Surrogate-model predictions for known or invented materials (not first-principles results):

We ran ML-DFT (r2SCAN) on monoclinic LaSb3S6 (No. 11) and found that its electronic permittivity by r2SCAN is 8.9.
When TlSr2Br5 (I4/mcm) is calculated with ML-hybrid DFT (HSE06), the electronic permittivity is 3.66.